ML-r2SCAN with hybrid band edges predicts that amorphous Al0.6Y0.4O1.29N0.14 on 4H-SiC (remark: a learned potential made the glass; this method failed a lab check) has an electron tunneling barrier of 0.67 eV.